Neural-network predictions for known or invented materials (not simulated directly).

ML-hybrid DFT (HSE06) run on BeSi3As2 in I-4m2 finished: predicted band gap = 1.04 eV
ML-hybrid DFT (HSE06) run on FeSnBr3 in R-3, #148 finished: predicted band gap = 2.39 eV
ML-hybrid DFT (HSE06) run on Mg6SnO8 in P4_332, #212 finished: predicted band gap = 5.56 eV
ML-hybrid DFT (HSE06) run on CaMgCo2H10 in I-4m2, #119 finished: predicted band gap = 3.28 eV
ML-hybrid DFT (HSE06) run on Lu8Cu2Se7 in I-43d, #220 finished: predicted band gap = 0.00 eV
ML-hybrid DFT (HSE06) run on Ca2Ti3SnPo2O14 in Cmc2_1, #36 finished: predicted band gap = 3.99 eV
ML-hybrid DFT (HSE06) run on Ca3Al2HfO8 in P-3m1, #164 finished: predicted band gap = 5.32 eV
ML-DD-RSH-CAM with spin-orbit coupling run on Bi2Se2O in C2/m finished: predicted band gap = 1.21 eV